Surrogate-model predictions

With ML-r²SCAN, we obtain for monoclinic Lu₂Mg₃O₆ (C2/c, monoclinic) an ionic dielectric constant of 11.5. Calculations on Na6CdTe4 (P63mc) with ML-r²SCAN and r²SCAN+rVV10 yield an ionic dielectric constant of 4.08. Calculations on rhombohedral CuZrN₂ (R3̄m, rhombohedral) with ML-r²SCAN yield an ionic dielectric constant of 34.0. With ML-r²SCAN, we obtain for monoclinic K₁₀Pr₈Ti₉GeO₃₂F₈ (P2₁/c, monoclinic) an ionic dielectric constant of 20.9.